These notes report only estimates from a machine-learned model of what the named methods would give, not calculations or measurements. Some random noise has been added.

The value we adopt for the ML-predicted r2SCAN+rVV10 relaxed adhesion energy (work per area to split the interface, minimized over which surface keeps the impurity) of the interface between CoAl (110) and Hf-terminated HfB2 (0001) containing oxygen at 8.2 atoms per nm² (remark: this method has passed no lab check, and failed one on pairs that react) is about 1.2 J/m^2.
Within ML-predicted r2SCAN+rVV10, the interfacial work of separation (both surfaces relaxed, impurity retained by the one that binds it more strongly) for Cu (111) in contact with ZrC (001) across an interface containing an amount of boron equivalent to 3/4 ML (remark: this method has passed no lab check, and failed one on pairs that react) comes to 3.44 J/m^2.
What does ML-predicted HSE06 give for the binding energy (energy cost of separating the pair) for neutral pair from neutral constituents of interstitial Li next to interstitial Ni in rutile SnO2 (P42/mnm)? 0.39 eV.
The predicted bulk-to-interface transfer energy (dopant energy at the best interface site minus that in the semiconductor) for one magnesium atom in place of a host Si atom at the plane of contact between Hf2Cu and Si (001) (remark: an idealized interface), using ML-predicted r2SCAN, is -2.8 eV.
Q: What is the ML-predicted r2SCAN segregation energy (dopant energy at the best interface site minus that inside the semiconductor) for Gd on SiGe (001) with arsenic occupying one Si site at the interface (remark: an idealized interface)? A: -3.1 eV.
The value we adopt for the ML-predicted r2SCAN+rVV10 relaxed separation work (lower of the values for leaving the impurity on the film or on the substrate) of a film of Pd (001) on YOF (0001) with manganese at a coverage of 0.60 ML at the interface (remark: this method failed a lab check: a work of adhesion's change between two substrates) is about 0.7 J/m^2.
The binding energy (positive if bound) for neutral defects for a Hf-on-Ti substitution neighboring an Ag-on-Ti substitution in anatase (TiO₂), according to ML-predicted HSE06, is 0.21 eV.
ML-predicted r2SCAN+rVV10 | Re (0001) bonded to NbN (001) with hydrogen impurities at 4.1e14 cm⁻² in between (remark: this method has passed no lab check, and failed one on pairs that react) | impurity-modified work of separation | about 2.57 J/m^2
The predicted Eb (neutral defects, energy cost of separating the pair) for a pair made of a Cl-on-O substitution and an interstitial H atom in rutile TiO2, using ML-predicted HSE06, is about -0.34 eV.
The ML-predicted HSE06 data give the Eb (neutral defects, positive = bound) for a defect pair of interstitial Al and a substitutional B impurity in diamond-cubic germanium as about 1.2 eV.
